Surrogate-model predictions

At the ML-estimated r²SCAN+rVV10 level, a LaMg3(111)/VTc(110) junction shows a work of separation of 2.81 J/m².
At the ML-estimated r²SCAN+rVV10 level, a PtGe2(010)/LaSeF(10-12) junction (remark: this method failed a lab check: work of separation) shows a work of separation of 0.94 J/m².
According to ML-estimated r²SCAN+rVV10, a WC(11-20)/Rb3AuO(110) junction (remark: this method failed a lab check: work of separation) has a work of separation of 1 J/m².
According to ML-estimated r²SCAN+rVV10, a ScSe(100)/Dy2O2Te(101) junction (remark: this method failed a lab check: work of separation) has a work of separation of 1 J/m².
At the ML-estimated r²SCAN+rVV10 level, a Ni3Sn4(20-1)/WC(10-11) junction shows a work of separation of 3.37 J/m².
According to ML-estimated r²SCAN+rVV10, Pm-3n Cr3Si(100) on I4/m Ti4O5(100) has a work of separation of 3.23 J/m².
At the ML-estimated r²SCAN+rVV10 level, P-4m2 HgCdTe2(100) [zincblende (110)] on P21/c Ag2SiS3(001) shows a work of separation of 0.33 J/m².
According to ML-estimated r²SCAN+rVV10, Cmmm Nb5B6(010) on I41md TaAs(101) has a work of separation of 3.93 J/m².